{"formula": "triclinic BaSi6O13 (100)", "sg": "P-1, No. 2", "xc": "ML-r2SCAN meta-GGA", "surface energy per unit area [J/m^2]": 1.19}
{"formula": "monoclinic K4Ti4OBr12", "sg": "C2/m, No. 12", "xc": "ML-r²SCAN+U, with HSE06's ε∞", "static dielectric constant ε_0": 7.9}
{"formula": "monoclinic NaSmP4O12 (100)", "sg": "P21/c, No. 14", "case": "from the bulk band edges", "xc": "ML-r2SCAN meta-GGA", "remark": "4f levels left out", "IP [eV]": 8.48}
{"formula": "trigonal TiWP2", "sg": "P-3m1, No. 164", "xc": "ML-r2SCAN meta-GGA", "predicted band-gap energy [eV]": 0.00}
{"formula": "TiSnO4", "sg": "Cm", "case": "Sb on Sn's site", "xc": "ML-HSE06 hybrid DFT", "remark": "further charges may be stable", "trap level E_t − E_v (+/0) [eV]": 3.13}
{"formula": "rhombohedral Hf2BeAl3", "sg": "R-3m, No. 166", "xc": "ML-r2SCAN meta-GGA", "shear modulus G [GPa]": 113}
{"formula": "trigonal K6Mn4GaN4", "sg": "P321, No. 150", "xc": "ML-r2SCAN meta-GGA", "shear modulus G [GPa]": 11.8}
{"formula": "Ir3Mo–ZrO2 interface", "xc": "ML-r2SCAN meta-GGA", "remark": "a learned potential made the glass; this method failed a lab check", "Φ_m,eff [eV]": 4.62}